Formula	Symmetry	Case	Theory	Remark	Result
GaAs0.3125Sb0.6875/Al0.1875Ga0.8125Sb on InP(001)	-	-	ML-HSE06 with spin–orbit coupling	this method failed a lab check	valence band offset ΔE_v (positive if lower in Al0.1875Ga0.8125Sb) -0.19 eV
AlHfSbO6	P4_2nm	-	ML-r²SCAN	without LO-TO splitting	highest-frequency Γ mode without LO–TO splitting 814 1/cm
SrYInO4	I4mm	-	ML-r²SCAN	without LO-TO splitting	highest-frequency Γ mode without LO–TO splitting 651 1/cm
double perovskite Ca2CrTaO6	-	-	ML-HSE06	-	ion-clamped dielectric constant 4.38
Ir(111) on BaSO4(100) (baryte structure)	-	-	ML-r2SCAN+rVV10	this method failed a lab check	ideal work of separation (W_sep) 0.59 J/m²
NiLa2	P-3m1	(0001)-oriented surface	ML-r2SCAN+D4	-	specific surface energy 0.52 J/m²
Ta4BeGe	P4/mcc	-	ML-r²SCAN	-	formation energy per atom -0.31 eV atom⁻¹
Cs4GaAlBi4	P2_1/m	(2 0 -1)-oriented surface	ML-r²SCAN	-	IP 2.67 eV